According to ML-r2SCAN+rVV10 with HSE06 band edges, interstitial Cd in RbCdBr3 in P63/mmc (remark: further charges may be stable) has a (+/0) donor level above the valence band of 2.57 eV. At the ML-r2SCAN with HSE06 band edges level, Cu on Mg's site in MgP2O6 in C2/c (remark: further charges may be stable) shows a (+/0) donor level above the valence band of 1.13 eV. According to ML-HSE06 hybrid DFT, Pr on Ca's site in Ca4Sn3S7 in P63/mcm (remark: further charges may be stable; 4f levels left out) has a (+/0) donor level above the valence band of 1.40 eV. According to ML-r2SCAN with HSE06 band edges, interstitial O in LaTeO4F in C2/m (remark: further charges may be stable) has a (+/0) donor level above the valence band of 1.86 eV. At the ML-r2SCAN+rVV10 with HSE06 band edges level, a substitutional Ge impurity at the S site in P2S7 in P21/c (remark: further charges may be stable) shows a (+/0) donor level above the valence band of 0.93 eV. At the ML-HSE06 hybrid DFT level, a substitutional Sn impurity at the Bi site in Bi2Ge3O9 in P63/m (remark: further charges may be stable) shows a (+/0) donor level above the valence band of 1.92 eV. At the ML-r2SCAN with HSE06 band edges level, a substitutional Pr impurity at the Sr site in strontium imide (SrNH) in Pnma (remark: further charges may be stable; 4f levels left out) shows a (+/0) donor level above the valence band of 3.06 eV. At the ML-DD-RSH-CAM level, P on Sn's site in Cs5SnP3 in P21/c (remark: further charges may be stable) shows a (+/0) donor level above the valence band of 1.41 eV. According to ML-HSE06 hybrid DFT, a substitutional C impurity at the S site in Ba2Sb2S5 in P21 (remark: further charges may be stable) has a (+/0) donor level above the valence band of 1.05 eV. At the ML-r2SCAN with HSE06 band edges level, Cr on Li's site in LiInSe2 in Cc (remark: further charges may be stable) shows a (+/0) donor level above the valence band of 1.68 eV. According to ML-r2SCAN+rVV10 with HSE06 band edges, interstitial S in GaCrS3 in P3c1 (remark: further charges may be stable) has a (+/0) donor level above the valence band of 0.54 eV. According to ML-r2SCAN with HSE06 band edges, Fe on N's site in Ca3Fe2N4 in C2/c (remark: further charges may be stable) has a (+/0) donor level above the valence band of 1.02 eV.